A fitted model's guesses for real and hypothetical materials:

tetragonal strontium calcium tantalum germanide SrCaTa₄Ge₄ [P4/mmm, No. 123]; ML-r2SCAN; spectral position of the reflectivity minimum 564 nm
monoclinic CaLa₇TiBiSb₄As₄ [Cm, No. 8]; ML-r²SCAN+rVV10; spectral position of the reflectivity minimum 581 nm
cubic intermetallic TmPt₂In [Fm3̄m, No. 225]; ML-r2SCAN; spectral position of the reflectivity minimum 432 nm
NiMg2H6 [P4/mmm]; ML-r2SCAN; spectral position of the reflectivity minimum 467 nm
Ni4RhCu4 [Fmmm]; ML-r2SCAN; spectral position of the reflectivity minimum 478 nm
orthorhombic intermetallic Sc₃Ni [Cmcm, No. 63]; ML-r2SCAN; spectral position of the reflectivity minimum 487 nm
tetragonal Zr₂NiPdAu₂Ga₂ [P4̄m2, No. 115]; ML-r2SCAN; spectral position of the reflectivity minimum 553 nm
monoclinic lutetium niobium silver carbide Lu₃Nb₆Ag₂C₃ [Pm, No. 6]; ML-r2SCAN; spectral position of the reflectivity minimum 467 nm
monoclinic tantalum niobium selenide Ta₂NbSe₄ [C2/m, No. 12]; ML-r2SCAN; spectral position of the reflectivity minimum 513 nm
hexagonal intermetallic SmKTl [P6̄2m, No. 189]; ML-r2SCAN; spectral position of the reflectivity minimum 455 nm
tetragonal intermetallic HfTi₄Ni [P4/mmm, No. 123]; ML-r2SCAN; spectral position of the reflectivity minimum 416 nm
orthorhombic intermetallic MgPdZn₃ [Cmcm, No. 63]; ML-r2SCAN; spectral position of the reflectivity minimum 495 nm
tetragonal intermetallic Ca₃Sc₃Ga₂Cu₄ [P4/mmm, No. 123]; ML-r2SCAN; spectral position of the reflectivity minimum 448 nm
tetragonal barium platinum gallium antimonide Ba₂Pt₄Ga₃Sb [P4̄m2, No. 115]; ML-r2SCAN; spectral position of the reflectivity minimum 437 nm
ScAu5Ir2 [P4/mmm]; ML-r2SCAN; spectral position of the reflectivity minimum 537 nm
monoclinic intermetallic La₅Zn₂Sn₅ [C2/m, No. 12]; ML-r2SCAN; spectral position of the reflectivity minimum 542 nm
cubic intermetallic ZrMg [Pm3̄m, No. 221]; ML-r2SCAN; spectral position of the reflectivity minimum 523 nm
tetragonal intermetallic CaZr₂Sn₃ [P4/mmm, No. 123]; ML-r2SCAN; spectral position of the reflectivity minimum 548 nm
tetragonal Y₅CSe₄ [I4/mmm, No. 139]; ML-r2SCAN; spectral position of the reflectivity minimum 518 nm
Mg4MoZn5 [P4/mmm]; ML-r2SCAN; spectral position of the reflectivity minimum 524 nm
tetragonal intermetallic Ni₉Ga₂Sn [P4/mmm, No. 123]; ML-r2SCAN; spectral position of the reflectivity minimum 481 nm
cubic Sc₆CS₂ [Fm3̄m, No. 225]; ML-r2SCAN; spectral position of the reflectivity minimum 433 nm
orthorhombic intermetallic SrIrAl₂ [Pmmm, No. 47]; ML-r2SCAN; spectral position of the reflectivity minimum 422 nm
tetragonal strontium gold zinc boride Sr₂Au₄Zn₂B [I4/mmm, No. 139]; ML-r2SCAN; spectral position of the reflectivity minimum 517 nm